Estimates, from a fitted model

For each compound: ML-estimated band gap [eV]; ML-estimated thermal expansion coefficient [ppm/K]; ML-estimated Debye θ [K]; ML-estimated Vickers hardness [HV]; ML-estimated atomic volume [Å³]
Sr<sub>2</sub>CoSbO<sub>6</sub> 2.1, 10, 431, 1100, 12.24
Cs<sub>2</sub>HgGe<sub>3</sub>S<sub>8</sub> 2.9, 18, 177, 150, 28.0
Pt3As2S8 1.7, 14, 192, 200, 21.6
mercury antimonide (HgSb) 0.42, 15, 140, 120, 28.2
niobium thallium strontium oxide (Nb<sub>2</sub>Tl<sub>3.6</sub>Sr<sub>0.4</sub>O<sub>11</sub>) 2.6, 9, 317, 505, 13.27
cerium iron copper sulfide (Ce<sub>2</sub>FeCuS<sub>5</sub>) 0.9, 12, 283, 280, 20.6
Br<sub>2</sub>CoTeO<sub>6</sub> 3.2, 23, 240, 320, 16.36
ytterbium cadmium oxide (Yb<sub>2</sub>CdO<sub>4</sub>) 4.1, 7.4, 349, 759, 13.79
Cl0.7Br0.3O3 [P-1] 4.9, 44, 224, 140, 14.86
mercury strontium oxide (Hg<sub>0.63</sub>Sr<sub>0.37</sub>O) 2.8, 12, 183, 260, 17.83
sodium zinc bismuth sulfide (Na<sub>2</sub>ZnBi<sub>2</sub>S<sub>5</sub>) [Pnma, No. 62] 1.5, 17, 223, 130, 23.6
Rb<sub>3</sub>Nb<sub>2</sub>S<sub>10.98</sub>Te<sub>0.02</sub>As 2.0, 28, 204, 130, 26.2
lanthanum molybdenum tungsten oxide (La<sub>2</sub>Mo<sub>0.7</sub>W<sub>2.3</sub>O<sub>12</sub>) 3.8, 9, 300, 440, 14.39
NaCu2RuO4 0.41, 13, 396, 660, 10.69
cobalt copper oxide (Co<sub>0.77</sub>Cu<sub>0.23</sub>O) 1.5, 10, 440, 714, 9.74
Ga3Se2S 2.2, 10, 220, 190, 23.3